Machine-learning estimates, not calculations

According to ML-estimated HSE06, interstitial Na next to interstitial Ni in wurtzite AlN (P63mc) (remark: shallow levels aren't counted) has a (+/2+) level relative to the valence band maximum of 1.98 eV.
According to ML-HSE06, a phosphorus atom occupying a gallium lattice site neighboring an aluminum atom occupying a gallium lattice site in wurtzite gallium(III) nitride (remark: shallow levels aren't counted) has a (0/2+) level relative to the valence band maximum of 2.95 eV.
At the ML-estimated HSE06 level, a zirconium vacancy neighboring a magnesium atom occupying a silicon lattice site in tetragonal zirconium orthosilicate (ZrSiO4) (I4_1/amd, #141) (remark: shallow levels aren't counted) shows a (6−/4−) level relative to the valence band maximum of 3.03 eV.
At the surrogate HSE06 level, Ta on Ge's site next to interstitial C in α-quartz GeO2 (P3121) (remark: shallow levels aren't counted) shows a (2+/3+) level relative to the valence band maximum of 2.4 eV.
According to surrogate HSE06, a magnesium atom occupying a silicon lattice site neighboring a calcium atom occupying a silicon lattice site in α-quartz silicon dioxide (P3_221, #154) (remark: shallow levels aren't counted) has a (−/0) level relative to the valence band maximum of 2.96 eV.
At the estimated HSE06 level, Al on Sn's site next to interstitial Li in α-SnO (P4/nmm) (remark: shallow levels aren't counted) shows a (0/+) level relative to the valence band maximum of 0.03 eV.
At the estimated HSE06 level, a phosphorus atom occupying a boron lattice site neighboring an arsenic atom occupying a boron lattice site in cubic boron nitride (BN) (F-43m, #216) (remark: shallow levels aren't counted) shows a (2+/4+) level relative to the valence band maximum of 2.1 eV.
At the ML-predicted HSE06 level, a phosphorus atom occupying a zirconium lattice site neighboring a magnesium atom occupying a zirconium lattice site in monoclinic zirconium oxide (remark: shallow levels aren't counted) shows a (3−/−) level relative to the valence band maximum of 4.46 eV.
At the surrogate HSE06 level, a sulfur atom occupying a nitrogen lattice site neighboring a barium atom occupying a silicon lattice site in beta-trisilicon tetranitride (P6_3/m, #176) (remark: shallow levels aren't counted) shows a (−/0) level relative to the valence band maximum of 1.97 eV.
At the ML-HSE06 level, a zirconium atom occupying a tungsten lattice site neighboring an antimony atom occupying a tungsten lattice site in 2H-tungsten(IV) selenide (P6_3/mmc, #194) (remark: shallow levels aren't counted) shows a (2−/−) level relative to the valence band maximum of 0.57 eV.
At the surrogate HSE06 level, O on Si's site next to Sb on Si's site in diamond cubic Si (Fd-3m) (remark: shallow levels aren't counted) shows a (−/0) level relative to the valence band maximum of 1.1 eV.
At the ML-estimated HSE06 level, a silicon atom occupying an oxygen lattice site neighboring a germanium atom occupying an indium lattice site in monoclinic indium gallium zinc oxide (InGaZnO4) (P2/m, #10) (an ordered alloy) (remark: shallow levels aren't counted) shows a (+/3+) level relative to the valence band maximum of 1.63 eV.
At the ML-estimated HSE06 level, P on O's site next to interstitial Li in theta-Al2O3 (C2/m) (remark: shallow levels aren't counted) shows a (4+/5+) level relative to the valence band maximum of 0.02 eV.
According to ML-HSE06, a tungsten atom occupying a titanium lattice site neighboring an iron atom occupying a titanium lattice site in anatase titania (remark: shallow levels aren't counted) has a (2+/3+) level relative to the valence band maximum of 0.87 eV.
According to ML-estimated HSE06, a tin atom occupying an indium lattice site neighboring a manganese atom occupying an indium lattice site in cubic indium sesquioxide (remark: shallow levels aren't counted) has a (+/2+) level relative to the valence band maximum of 1.13 eV.
At the surrogate HSE06 level, copper at an interstitial site neighboring antisite silicon on the carbon sublattice in 4H-carborundum (remark: shallow levels aren't counted) shows a (0/+) level relative to the valence band maximum of 2.65 eV.
At the estimated HSE06 level, B on Hf's site next to Cu on Hf's site in monoclinic HfO2 (P21/c) (remark: shallow levels aren't counted) shows a (4−/3−) level relative to the valence band maximum of 3.38 eV.
At the ML-HSE06 level, sodium at an interstitial site neighboring a strontium substitutional in cubic carbon (C) (Fd-3m, #227) (remark: shallow levels aren't counted) shows a (−/0) level relative to the valence band maximum of 2.52 eV.
At the estimated HSE06 level, a silicon atom occupying a lanthanum lattice site neighboring a niobium atom occupying a lanthanum lattice site in hexagonal lanthanum(III) oxide (P-3m1, #164) (remark: shallow levels aren't counted) shows a (+/2+) level relative to the valence band maximum of 3.78 eV.
According to estimated HSE06, Fe on Sn's site next to Zn on Sn's site in rutile SnO2 (P42/mnm) (remark: shallow levels aren't counted) has a (−/0) level relative to the valence band maximum of 1.2 eV.
At the ML-HSE06 level, potassium at an interstitial site neighboring a germanium vacancy in diamond-cubic germanium (Fd-3m, #227) (remark: shallow levels aren't counted) shows a (2−/−) level relative to the valence band maximum of 0.36 eV.
According to surrogate HSE06, Fe on Zr's site next to Mg on Hf's site in HfZrO4 (Pc) (an ordered alloy) (remark: shallow levels aren't counted) has a (3−/2−) level relative to the valence band maximum of 1.59 eV.
According to ML-HSE06, vanadium at an interstitial site neighboring chlorine at an interstitial site in tetragonal strontium titanium oxide (remark: shallow levels aren't counted) has a (−/0) level relative to the valence band maximum of 3.08 eV.
At the ML-estimated HSE06 level, Mo on Zn's site next to interstitial Ni in wurtzite ZnO (P63mc) (remark: shallow levels aren't counted) shows a (3+/4+) level relative to the valence band maximum of 0.24 eV.